Estimates for ideal, clean interfaces

When PdCoO<sub>2</sub> (0001) on top of Sn (110) is calculated with estimated r²SCAN+rVV10, the interfacial work of separation is 3.6 J/m².

We ran estimated r²SCAN+rVV10 on P42/mnm CoF2(100) on R-3m AgScO2(01-12) and found that its interfacial work of separation is 1 J/m².

We ran estimated r²SCAN+rVV10 on SrTiO<sub>3</sub> (110) on top of CaTiO<sub>3</sub> (001) and found that its interfacial work of separation is 2.8 J/m².

When P-4m2 AlInAs2(001) [zincblende (100)] on P4/nmm SmSF(001) is calculated with estimated r²SCAN+rVV10, the interfacial work of separation is 0.4 J/m².

We ran estimated r²SCAN+rVV10 on Nb<sub>5</sub>B<sub>6</sub> (010) on top of Mg<sub>2</sub>Ge (111) (remark: this method failed a lab check: work of separation) and found that its interfacial work of separation is 2.3 J/m².

When Si (110) on top of Fe<sub>2</sub>O<sub>3</sub> (01-12) is calculated with estimated r²SCAN+rVV10, the interfacial work of separation is 2.1 J/m².

When LiNbO<sub>3</sub> (11−20) covered by Ce (111) is calculated with estimated r²SCAN+rVV10 (remark: this method failed a lab check: a work of adhesion's change between two substrates), the interfacial work of separation is 2 J/m².

When Im-3m Nb(111) on I4/mmm Ca4As2O(101) is calculated with estimated r²SCAN+rVV10 (remark: this method failed a lab check: work of separation), the interfacial work of separation is 1.9 J/m².